ML-r²SCAN gives Sr2YbMgH2Cl6 (P4mm) (temperature: 300) an isotope-pure κph at T = 300 K, averaged over directions (BTE, r2SCAN) of 1.26 W/m·K.
ML-r²SCANh gives a neutral oxygen-site vacancy in Li2SnO3 (C2/m) (O-rich) an E_form of 4.57 eV.